Machine-learning estimates, not calculations

tetragonal WSi$_2$(110) covered by cubic FeCo(110) by surrogate r2SCAN+rVV10 → work of separation 4.48 J/m²
cubic Mo$_3$Si(110) covered by bcc Nb(100) by surrogate r2SCAN+rVV10 → work of separation 4.89 J/m²